Estimated by a model fitted to DFT

| compound | system | functional | remark | result |
|---|---|---|---|---|
| ferroelectric orthorhombic HfO2 | defect pair of Ag replacing Hf and Zr replacing Hf | surrogate HSE06 hybrid DFT | shallow levels aren't counted | transition level above valence band (+2/+1) 0.33 eV |
| AlN | defect pair of Be replacing Al and Ga replacing N | estimated HSE06 hybrid DFT | shallow levels aren't counted | transition level above valence band (0/-1) 3.16 eV |
| hexagonal BN | defect pair of Al replacing B and La replacing B | surrogate HSE06 hybrid DFT | shallow levels aren't counted | transition level above valence band (+2/+1) 0.58 eV |
| bromellite (BeO) | defect pair of P replacing Be and the H interstitial | ML-predicted HSE06 hybrid DFT | shallow levels aren't counted | transition level above valence band (+4/+2) 2.01 eV |